Surrogate-model predictions

HfO2 in P21/c, interstitial N diffusion, monoclinic, charge -3 | ML-r2SCAN | migration barrier 2.32 eV
c-BN, first-neighbour pair formed by Sb substituting for B and Ta at a site normally held by B | estimated HSE06 (remark: shallow levels aren't counted) | ε(0/-1) referenced to the valence band edge 5.05 eV
silicon, Cr_Si substitutional defect adjacent to Te occupying one Si site | ML-predicted HSE06 | binding energy (positive if they attract) (Cr_Si(0) + Te_Si(+1) → Cr_Si–Te_Si(+1)) 0.98 eV
4H-SiC, nearest-neighbor pair of a gallium atom occupying a carbon site and boron substituting for silicon | ML-HSE06 | binding energy (positive if they attract) (B_Si(-1) + Ga_C(+1) → B_Si–Ga_C(0)) 2.07 eV
beta-Ga2O3 in C2/m, Hf on Ga's site next to Hf on Ga's site | ML-HSE06 | binding energy (positive if they attract) (between neutral defects) -0.32 eV
monoclinic ZrO2, nearest-neighbor pair of a Fe atom at an interstitial site and substitutional Ga on the Zr sublattice | ML-estimated HSE06 (remark: shallow levels aren't counted) | transition level above valence band (+2/+1) 1.93 eV
bixbyite In2O3, Cl at a site normally held by O directly beside an empty In lattice site | ML-HSE06 (remark: shallow levels aren't counted) | ε(+2/+1) − E_V 0.48 eV
HfZrO4 in Pc, Al_Zr substitution paired with iron at a hafnium site, an ordered alloy | surrogate HSE06 (remark: shallow levels aren't counted) | E(+2/+1) − E_VBM 0.41 eV
hafnon, HfSiO4, diffusing N interstitials with charge -1 | ML-estimated r2SCAN | hopping barrier for long-range diffusion 1.23 eV
α-Al2O3, Cd on Al's site next to a vacancy of Al | ML-HSE06 | energy lowering upon pairing, Cd_Al(0) + v_Al(+2) → Cd_Al–v_Al(+2) 0.55 eV
zinc-blende SiGe in F-43m, complex of As replacing a Ge atom and P on the Si site, an ordered alloy | surrogate HSE06 (remark: shallow levels aren't counted) | ε(+1/0) above the valence band maximum 0.61 eV
cubic Y2O3 in Ia-3, Ge on Y's site next to interstitial Na | estimated HSE06 | energy gain upon Ge_Y(+1) + Na_i(+1) → Ge_Y–Na_i(+2) 0.26 eV
GaN in P63mc, As migration by the interstitial mechanism, wurtzite, charge +1 | surrogate HSE06 | migration barrier 1.14 eV
α-quartz SiO2 in P3221, Re on the Si sublattice next to Te at a site normally held by O | surrogate HSE06 (remark: shallow levels aren't counted) | transition level for +1/0 relative to the VBM 4.43 eV
alpha-quartz GeO2 in P3121, C_Ge-Fe_i complex | ML-estimated HSE06 | energy released by the reaction C_Ge(0) + Fe_i(0) → C_Ge–Fe_i(0) 0.76 eV
zinc-blende GaAs in F-43m, single H interstitial in the first coordination shell of an extra F atom between lattice sites | ML-predicted HSE06 | binding energy (positive if they attract) (F_i(-1) + H_i(+1) → F_i–H_i(0)) 0.95 eV